Rough figures, taken from calculations and perturbed at random

At the approximate HSE06 level, the Sb_Ge-V_Ge complex in argutite (GeO2) (remark: v_Ge can rearrange into a lower defect) shows a reaction energy gain for Sb_Ge(+1) + v_Ge(-3) → Sb_Ge–v_Ge(-2) of 1.67 eV. At the approximate HSE06 level, Zr replacing a Hf atom next to the O vacancy in monoclinic HfO2 in P21/c shows a transition level for +2/+1 relative to the VBM of 3.52 eV. At the approximate HSE06 level, a complex of a single B atom replacing Mg and the O monovacancy at nearest-neighbour separation in rock-salt MgO (remark: B_Mg–v_O can rearrange into a lower defect) shows a binding energy (positive if they attract) (between neutral defects) of 0.97 eV. According to approximate HSE06, a C vacancy in 4H-SiC has a CBM-referenced depth of ε(-1/-2) of 0.31 eV. At the approximate HSE06 level, a complex of Si substituting for Sc and interstitial H in bixbyite Sc2O3 shows a complex binding energy for total charge 0 of 0.1 eV. At the approximate HSE06 level, substitutional C on the N site with B on the N sublattice as its nearest neighbour in hexagonal BN (remark: B_N–C_N(-3) may not be converged) shows a binding energy of the -3 complex of -1.78 eV. At the approximate HSE06 level, one N atom in place of a host Ge atom next to one Ga atom in place of a host Ge atom in Ge-I shows a ε(0/-1) referenced to the valence band edge of 0.92 eV. According to approximate HSE06, one Hf atom in place of a host Si atom as a nearest neighbour of C occupying one Si site in β-Si3N4 has a binding energy (positive if they attract) (between neutral defects) of 1.54 eV. According to approximate HSE06, Cd on Ga's site next to F on N's site in wurtzite GaN in P63mc has a pair binding energy (Cd_Ga(-1) + F_N(+2) → Cd_Ga–F_N(+1)) of 1.85 eV. At the approximate HSE06 level, the Si_Ga-H_i pair in β-Ga2O3 shows a complex binding energy with E_F at the host's own trapped hole's level of -0.02 eV. At the approximate HSE06 level, the first-neighbour pair formed by Cl at a site normally held by O and Y occupying one Zr site in monoclinic ZrO2 in P21/c shows a binding energy (positive if they attract) (Cl_O(+1) + Y_Zr(-1) → Cl_O–Y_Zr(0)) of 0.64 eV. At the approximate HSE06 level, a complex of a C_Si substitution and Pt substituting for Si in diamond cubic Si shows a binding energy (positive if they attract) (between neutral defects) of 0.31 eV. According to approximate HSE06, a nearest-neighbor pair of S in place of one As atom and Ga on the As site in zinc-blende GaAs in F-43m has a complex binding energy, Ga_As(-1) + S_As(+1) → Ga_As–S_As(0) of 0.63 eV. According to approximate HSE06, the Be_B-Be_B complex in cubic BAs in F-43m has a binding energy (positive if they attract) (Be_B(-1) + Be_B(-1) → Be_B–Be_B(-2)) of -0.49 eV. According to approximate HSE06, W on Hf's site next to Y on Zr's site in HfZrO4 in Pc (an ordered alloy) has a binding energy (positive if they attract) (Fermi level at mid-gap) of 0.4 eV. According to approximate HSE06, substitutional As on the Si site in the first coordination shell of C at a site normally held by O in low quartz (SiO2) (remark: As_Si–C_O(+4) may not be converged; As_Si–C_O can rearrange into a lower defect; the host may rearrange around As_Si–C_O(+2); the host may rearrange around As_Si–C_O(+4)) has a +4/+2 transition level relative to the CBM (downward) of 7.5 eV. At the approximate HSE06 level, a complex of Li on the Zn site and a V_In vacancy in crystalline InGaZnO4, with Ga and Zn ordered in rows (remark: the host may rearrange around Li_Zn–v_In(-1); Li_Zn–v_In can rearrange into a lower defect) shows a thermodynamic charge transition level (-1/-3) from the valence band of 1.48 eV. At the approximate HSE06 level, the nearest-neighbour configuration of the Ge monovacancy and the C-on-Si substitution in zinc-blende SiGe in F-43m (an ordered alloy) (remark: C_Si–v_Ge(0) can rearrange into a lower defect; C_Si–v_Ge(-1) can rearrange into a lower defect) shows a ε(0/-1) − E_V of 0.45 eV. According to approximate r2SCAN, the interstitial Ge atom, q = +4 in AlN in P63mc (wurtzite) (remark: In r2SCAN a form with the displaced host atom further from the guest, or the host further rearranged, lies up to 0.5 eV below the lowest compact form) has a hopping barrier for long-range diffusion (within the (0 0 1) plane) of 2.36 eV. According to approximate r2SCAN, H(i) [+1] in BeO (wurtzite) has a long-range migration barrier (within the (0 0 1) plane) of 0.9 eV. At the approximate HSE06 level, the Ga vacancy immediately neighbouring N on the P sublattice in zinc-blende GaP (remark: N_P–v_Ga(+1) can rearrange into a lower defect; the host may rearrange around N_P–v_Ga(+1); N_P–v_Ga can rearrange into a lower defect; at or just beyond a band edge in HSE06) shows a position of the +1/0 level above the VBM of 0.01 eV. According to approximate HSE06, one N atom in place of a host O atom immediately neighbouring Sn at a site normally held by Zn in wurtzite ZnO has a pair binding energy at total charge +1 of 1.76 eV. According to approximate HSE06, N on O's site next to a vacancy of Al in θ-Al2O3 (remark: N_O–v_Al(-4) may not be converged; N_O–v_Al can rearrange into a lower defect; v_Al(-3) may not be converged) has a complex binding energy with E_F at the conduction band's bottom of -1.53 eV. According to approximate HSE06, B at a site normally held by C and the Si-on-C substitution side by side in C in Fd-3m has a neutral complex dissociation energy of 0.78 eV. At the approximate HSE06 level, an interstitial O atom adjacent to Hf at a site normally held by La in hexagonal La2O3 (remark: the host may rearrange around Hf_La–O_i(-3)) shows a binding energy at E_F = the conduction band's bottom of 0.23 eV. At the approximate HSE06 level, a V_Hf vacancy paired with a missing oxygen atom in hafnon (HfSiO4) (remark: v_Hf–v_O(-4) may not be converged) shows a transition level above valence band (-3/-4) of 5.18 eV. At the approximate r2SCAN level, the interstitial B atom carrying total charge +3 in YF3 (orthorhombic) shows a rate-limiting migration barrier (along [0 1 0]) of 1.25 eV. At the approximate HSE06 level, the 1NN complex of the Y vacancy with the Si-on-Y substitution in cubic Y2O3 in Ia-3 (remark: the host may rearrange around Si_Y–v_Y(+1)) shows a binding energy for Si_Y(+1) + v_Y(0) → Si_Y–v_Y(+1) of 1.5 eV.